# A fitted model's guesses for possibly hypothetical materials

We ran ML-DFT-HSE06 on C6H6I4O4 [Cc] and found that its estimated VBM–CBM gap is 3.22 eV.
We ran ML-r2SCAN+rVV10 on the (001) facet of C18H18N2O6 [P-1] (from the bulk band edges) and found that its valence band maximum below the vacuum level is 5.45 eV.
We ran ML-DFT-HSE06 on CaGa2O6 [P-31m] and found that its estimated VBM–CBM gap is 4.33 eV.
When In3SbO6 [F-43m] is calculated with ML-DFT-r2SCAN, the direction-averaged coefficient of linear thermal expansion (CLTE) at 300 K is 8.6 ppm/°C.
When Cl on O's site in CaSiO3 [P21/c] is calculated with ML-r2SCAN with HSE06 band edges (remark: further charges may be stable), the charge-state transition level (0/+) referenced to the VBM is 5.24 eV.
We ran an ML model of the study of adsorption in HSE06 (starting from r2SCAN's structures) on the (001) facet of Ti3MnRh2 [P4/mmm] and found that its HSE06 adsorption energy of CO is -3.04 eV.
We ran ML-DFT-r2SCAN on Li6Ir2Zn [R-3m] and found that its estimated VBM–CBM gap is 0.00 eV.
We ran ML-DFT-HSE06 on a substitutional Si impurity at the B site in AlMo2(BO3)3 [P-3] (remark: further charges may be stable) and found that its charge-state transition level (0/+) referenced to the VBM is 2.81 eV.
When amorphous Ge23Ga11S63Se3 is calculated with ML-r2SCAN+D3 (remark: a learned potential made the glass), the estimated electronic band gap ignoring tail states is 2.14 eV.
When a neutral O-site vacancy in SrAlBO4 [Pnma] (O-rich) is calculated with ML-r2SCAN+U, the formation enthalpy is 6.50 eV.
We ran ML-DFT-r2SCAN on the (001) facet of Ba16Ti7SnO32 [I4/mmm] and found that its valence band maximum below the vacuum level is 3.19 eV.
When Ge and Si on each other's sites in Zn8Si3Ge3Sb2N12 [P21/c] (charge: 0) is calculated with ML-DFT-r2SCAN, the formation energy of a close antisite pair is 0.40 eV.
We ran ML-DFT-r2SCAN on CeIrSi3 [I4mm] and found that its rigidity modulus is 73 GPa.
When Bi14MoO24 [I4/m] is calculated with ML-DFT-HSE06, the estimated VBM–CBM gap is 2.96 eV.
We ran ML-r2SCAN+rVV10 on a-Ti0.58Hf0.25Sc0.17O1.92 (remark: a learned potential made the glass) and found that its Young's modulus is 133 GPa.
When a neutral Al-site vacancy in CdAlSbTe [Pca2_1] (Al-rich) is calculated with ML-DFT-r2SCAN, the formation enthalpy is 3.06 eV.
We ran ML-r2SCAN with HSE06's shift on a-Sn0.41In0.31Al0.15Ba0.13O1.64 (remark: a learned potential made the glass; this method failed a lab check) and found that its estimated Tauc gap is 2.68 eV.
When Li2Hf2SnSe6 [C2/m] is calculated with ML-r2SCAN+rVV10, the heat of formation is -1.33 eV atom⁻¹.
We ran ML-r2SCAN+rVV10 on a-Ge0.4Te0.19Se0.32S0.09 (remark: a learned potential made the glass) and found that its density is 4.65 g/cm3.
When the (101) surface of KHf2N3 [I4/mmm] is calculated with ML-DFT-r2SCAN, the valence band maximum below the vacuum level is 3.09 eV.
When the (112) facet of TlHClF [Ima2] is calculated with ML-r2SCAN+rVV10, the surface energy σ is 0.24 J/m^2.
When a-Hf0.71La0.19Zr0.1O1.91 is calculated with ML-r2SCAN+rVV10 (remark: a learned potential made the glass), the density is 8.40 g/cm3.
When ScTi2B3 [Pnnm] is calculated with ML-DFT-r2SCAN, the rigidity modulus is 153 GPa.
We ran ML-DFT-r2SCAN on a-Ge0.71Mg0.16Al0.13O1.78 (remark: a learned potential made the glass) and found that its estimated bandgap with tail states is 3.51 eV.